Ti$_{3}$Ta$_{2}$Al$_{2}$ [C2/m] by ML-DFT (r2SCAN) => C$_{13}$ 93 GPa